Estimated by a model fitted to DFT

wurtzite AlN, nearest-neighbor pair of a magnesium atom occupying an aluminum site and arsenic in place of one nitrogen atom | ML-HSE06 | defect-pair binding energy for As_N(+3) + Mg_Al(0) → As_N–Mg_Al(+3) 2.3 eV
α-quartz SiO2, interstitial Nb atoms in charge state +3 | surrogate r2SCAN | migration energy 0.79 eV
beta-Ga2O3, complex of boron in place of one gallium atom and a zinc atom occupying a gallium site | ML-estimated HSE06 | energy released by the reaction B_Ga(0) + Zn_Ga(+1) → B_Ga–Zn_Ga(+1) 0.54 eV
diamond-cubic Ge [Fd-3m], Sb_Ge-N_i complex | ML-predicted HSE06 | binding energy of the neutral pair 0.77 eV
sinoite (Si2N2O), Ga on Si's site next to Mo on Si's site | surrogate HSE06 (remark: shallow levels aren't counted) | ε(0/-1) above the valence band maximum 3.16 eV
zinc-blende SiGe, substitutional P on the Si sublattice next to a Na interstitial, an ordered alloy | surrogate HSE06 | binding energy with the Fermi level at mid-gap -0.38 eV
monoclinic ZrO2 [P21/c], interstitial C next to interstitial N | estimated HSE06 (remark: shallow levels aren't counted) | transition level for +1/0 relative to the VBM 3.15 eV
SiC [F-43m], vacancy-mediated K diffusion, 3C, on Si's site, paired with a vacancy of Si, charge +1 | ML-HSE06 | diffusion barrier 5.53 eV